Estimates, from a fitted model

Columns: ML-estimated Debye temperature [K]; ML-estimated melting point [K]; ML-estimated bulk modulus [GPa]; ML-estimated formation enthalpy [eV/atom]; ML-estimated room-temperature thermal conductivity [W/(cm K)]
Eu3Fe4Sn4 [Immm] is 228 1322 60 -0.38 0.022
FeCo13 intermetallic [C2/m] is 440 1643 180 -0.01 0.8
Te2Al0.03Au0.97I is 136 735 38.4 -0.10 0.0066
barium lead oxide BaPbO is 160 1324 43.1 -1.9 0.060
Pr0.98Sb0.486Bi0.324Te1.21 is 204 1629 59 -1.3 0.079
CeZn4Si0.6P11.4 is 400 1303 69 -0.49 0.034
NdCuPO is 349 1752 116 -2.0 0.037
cadmium copper aluminum selenide Cd2CuAlSe4 is 218 1359 60 -0.73 0.019
Sb0.15As0.85 is 256 857 44.8 -0.01 0.029
Cr1 Ir2 Si2 is 313 1772 209 -0.51 0.09
Ru0.13Pt0.87 intermetallic is 252 1789 275 0.04 0.39
LiIn9Co2 intermetallic is 213 761 66 -0.13 0.23
Ta0.6Nb0.4 is 254 2926 185 -0.05 0.49
barium indium germanide BaIn0.1Ge2.9 is 245 1063 39.9 -0.44 0.041
lithium zirconium phosphide LiZr3P is 342 1756 101 -0.73 0.11
Nb0.3Mo0.7 is 399 2536 239 -0.07 1.0
lithium cobalt gallium germanide LiCo0.99Ga0.01Ge is 350 1107 68 -0.32 0.16
Ge2 Mn6 Rh2 Sn6 Zr3 is 319 1451 108 -0.48 0.057
SrZnTe2O7 is 351 1342 91 -1.8 0.019
Pr0.98Sb0.81Nb0.363Te0.847 is 212 1851 70 -1.2 0.049
YAlAu intermetallic [P6_3mc] is 276 1654 101 -0.8 0.15
FeNiBi2 intermetallic [P6_3/mmc] is 194 977 78 0.03 0.09
Eu3Lu2Mg2 intermetallic is 152 994 23.2 -0.11 0.079
strontium copper silicide SrCuSi3 is 448 1272 82 -0.31 0.38